Properties predicted by machine learning for materials that may not exist

With ML-HSE06, we obtain for the BaCa2O3 (011) surface (Immm) (from the bulk band edges) an ionization potential (IP) of 3.46 eV.

Calculations on carbon on the nitrogen site in LiBeN (P21/c) (optimal growth conditions for forming the defect) with ML-r2SCAN with HSE06 band edges (remark: further charges may be stable) yield a defect formation energy at mid-gap of 1.85 eV.